At the ML-r2SCAN+rVV10 level, the rhombohedral TlBiTe$_2$(10$\bar{1}$4)/rhombohedral InSe(0001) interface shows an interfacial dipole shift of -0.04 eV.
According to ML-r2SCAN+rVV10, I-42d CuBSe2(110) on R-3m RbLuSe2(0001) has an interfacial dipole shift of 2.38 eV.